Surrogate-model predictions

fluorite-type calcium fluoride, interstitial Au (Au_{i}) diffusion, singly positive by ML-predicted DFT-HSE06 => migration barrier 1.27 eV
α-quartz silicon dioxide, interstitial Y (Y_{i}) diffusion, triply positive by ML-predicted DFT-r2SCAN => migration barrier 0.6 eV